ML-r2SCAN meta-GGA predicts that YBi<sub>2</sub>N<sub>2</sub> (No. 127) has a phonon free energy F<sub>ph</sub>(298 K) of -17 meV/atom.
ML-r2SCAN meta-GGA gives La<sub>2</sub>Mg<sub>2</sub>Sb<sub>3</sub> (No. 63) a free-carrier plasma energy without interband screening of 2.2 eV.
ML-r2SCAN+rVV10 predicts that Ag<sub>2</sub>BeGeTe<sub>4</sub> (No. 82) has a first-moment Debye temperature of 285 K.
ML-r2SCAN meta-GGA gives Ca3Ag2Sn (P-3m1) a lowest plasmon energy of 11 eV.
ML-r2SCAN and r2SCAN+rVV10 predicts that Bi2SeS2 (R3m) has an electronic zero-frequency reflectivity R(0) of 0.32.
ML-r2SCAN meta-GGA gives Rh<sub>2</sub>Sb (No. 225) a reflectance at 450 nm of 45 %.
ML-r2SCAN shifted to the HSE06 gap predicts that YSr<sub>2</sub>H<sub>7</sub> (No. 92) has an optical absorption edge at 10 μm⁻¹ (direct transitions only) of 4.1 eV.
ML-r2SCAN meta-GGA gives Sc<sub>4</sub>BBi<sub>2</sub>N (No. 164) an atomic volume of 19 Å^3/atom.
ML-r2SCAN meta-GGA gives NaMn<sub>5</sub>Zn<sub>4</sub>Si<sub>2</sub>Ge (No. 109) an atomic volume of 16 Å^3/atom.
ML-r2SCAN meta-GGA predicts that Sr<sub>2</sub>LaYPt<sub>2</sub> (No. 115) has a wavelength of the reflectance dip of 404 nm.
ML-r2SCAN meta-GGA gives BaPt(BO<sub>3</sub>)<sub>2</sub> (No. 148) a Poisson ratio (ν) of 0.34.
ML-r2SCAN meta-GGA gives HfNbBi (No. 139) a θ<sub>D</sub> of 180 K.